Estimated by a model fitted to DFT

At the ML-predicted HSE06 level, Si_N–Mn_i in β-Si3N4 shows a binding energy (positive if they attract) (Fermi level at the valence band's top) of -0.45 eV.
At the ML-estimated HSE06 level, C migration by the interstitial mechanism in GeO2 in P42/mnm (rutile, charge -2) shows a migration barrier of 1.86 eV.
At the estimated HSE06 level, Lu_In–Sn_In in CuAu-type InGaAs2 (an ordered alloy) shows a binding energy (positive if they attract) (Lu_In(0) + Sn_In(+1) → Lu_In–Sn_In(+1)) of -0.03 eV.
According to estimated HSE06, Y_Zr–O_i in monoclinic ZrO2 in No. 14 has a binding energy (positive if they attract) (Y_Zr(-1) + O_i(0) → Y_Zr–O_i(-1)) of 0.28 eV.
At the estimated HSE06 level, Ag on Ga's site next to Fe on Ga's site in wurtzite GaN in P63mc (remark: shallow levels aren't counted) shows a transition level above valence band (0/-1) of 0.91 eV.
At the ML-HSE06 level, F_O–Li_i in monoclinic HfO2 in No. 14 (remark: shallow levels aren't counted) shows a transition level above valence band (0/-2) of 5.61 eV.
At the ML-HSE06 level, Cl on C's site next to interstitial K in 4H-SiC in P63mc shows a binding energy (positive if they attract) (Cl_C(+3) + K_i(+1) → Cl_C–K_i(+4)) of -1.27 eV.
At the estimated HSE06 level, Ge on Si's site next to Lu on Si's site in α-quartz SiO2 in P3221 shows a binding energy (positive if they attract) (Ge_Si(0) + Lu_Si(+1) → Ge_Si–Lu_Si(+1)) of 0.23 eV.
At the ML-estimated HSE06 level, La on Cu's site next to Mo on Cu's site in Cu2O in Pn-3m (remark: shallow levels aren't counted) shows a transition level above valence band (+1/0) of 1.63 eV.
At the ML-predicted HSE06 level, Ga on Ge's site next to interstitial Co in diamond-cubic Ge in Fd-3m shows a binding energy (positive if they attract) (Fermi level at the conduction band's bottom) of 0.42 eV.
According to ML-predicted HSE06, Ge_Ga–Se_O in monoclinic Ga2O3 (remark: shallow levels aren't counted) has a transition level above valence band (+5/+3) of 0.4 eV.
According to estimated HSE06, F_P–Te_P in zincblende GaP (remark: shallow levels aren't counted) has a transition level above valence band (+1/-1) of 1.64 eV.
At the surrogate HSE06 level, Be_Si–Cu_i in diamond cubic Si in No. 227 shows a binding energy (positive if they attract) (Be_Si(-2) + Cu_i(+1) → Be_Si–Cu_i(-1)) of 1.14 eV.
At the ML-HSE06 level, Hf_In–Si_O in indium gallium zinc oxide (InGaZnO4) in No. 10 (an ordered alloy) shows a binding energy (positive if they attract) (Hf_In(+1) + Si_O(+6) → Hf_In–Si_O(+7)) of -1.29 eV.
According to surrogate HSE06, Ag_Al–Sc_Al in theta-Al2O3 in No. 12 (remark: shallow levels aren't counted) has a transition level above valence band (0/-1) of 1.38 eV.
At the estimated HSE06 level, P on Zn's site next to Ta on Zn's site in zinc-blende ZnS in F-43m (remark: shallow levels aren't counted) shows a transition level above valence band (+2/0) of 1.78 eV.
According to surrogate HSE06, a vacancy of C next to interstitial vanadium (V, which isn't a vacancy) in C in Fd-3m has a binding energy (positive if they attract) (between neutral defects) of 9.03 eV.
At the surrogate HSE06 level, C_Al–H_i in wurtzite AlN in No. 186 shows a binding energy (positive if they attract) (C_Al(-3) + H_i(-1) → C_Al–H_i(-4)) of 0.73 eV.
According to estimated r2SCAN, diffusion of interstitial S in wurtzite ZnO (q = -2) has a migration barrier of 1.03 eV.
At the ML-estimated HSE06 level, diffusion of interstitial Bi in zincblende BN (q = +3) shows a migration barrier of 3.44 eV.
According to estimated r2SCAN, O migration by the interstitial mechanism in GaAs in F-43m (zinc-blende, charge -2) has a migration barrier of 1.83 eV.
According to ML-estimated HSE06, Cl_P–Hf_In in zincblende InP in No. 216 (remark: shallow levels aren't counted) has a transition level above valence band (+3/+1) of 0.65 eV.
At the ML-estimated HSE06 level, Si on Ti's site next to Y on Ti's site in anatase TiO2 in I41/amd shows a binding energy (positive if they attract) (Si_Ti(0) + Y_Ti(0) → Si_Ti–Y_Ti(0)) of 0.34 eV.
At the ML-estimated HSE06 level, Cd_Sn–v_O in tetragonal rutile SnO2 shows a binding energy (positive if they attract) (Cd_Sn(-2) + v_O(+2) → Cd_Sn–v_O(0)) of 2.45 eV.
According to ML-estimated HSE06, Be on In's site next to La on In's site in bixbyite In2O3 in Ia-3 (remark: shallow levels aren't counted) has a transition level above valence band (0/-1) of 1.32 eV.
At the estimated HSE06 level, Ni_W–H_i in 2H-WSe2 (remark: shallow levels aren't counted) shows a transition level above valence band (0/-1) of 0.58 eV.
At the ML-predicted HSE06 level, Te_F–Mn_i in fluorite CaF2 shows a binding energy (positive if they attract) (between neutral defects) of 3.3 eV.
According to ML-predicted HSE06, Hf_Mo–v_S in 2H-MoS2 in No. 194 has a binding energy (positive if they attract) (between neutral defects) of 0.39 eV.
At the ML-HSE06 level, Cl_O–N_i in antiferrodistortive SrTiO3 (remark: shallow levels aren't counted) shows a transition level above valence band (+2/+1) of 1.87 eV.